Rough figures, taken from calculations and perturbed at random

crystal	space group	case	method	remark	result
tungstenite (tungsten disulfide)	P63/mmc, No. 194	O replacing S complexed with a S vacancy (OS–VS)	approximate DFT-HSE06	-	pair binding energy (positive = bound) for Fermi energy at mid-gap 0.09 eV
h-boron nitride	P63/mmc, No. 194	Be replacing B complexed with Mg replacing B (BeB–MgB)	approximate DFT-HSE06	Be_B–Mg_B(-2) has rearranged away from the named sites	pair binding energy (positive = bound) for Be_B[1-] + Mg_B[1-] ⇌ (Be_B–Mg_B)[2-] -0.44 eV
hcp titanium	P63/mmc, No. 194	interstitial C diffusion	approximate DFT-r2SCAN	-	energy barrier for migration within the (0 0 1) plane 1.84 eV
alpha-germanium	-	substitutional Al complexed with substitutional Sb (AlGe–SbGe)	approximate DFT-HSE06	-	pair binding energy (positive = bound) for Fermi energy at the conduction band edge 0.41 eV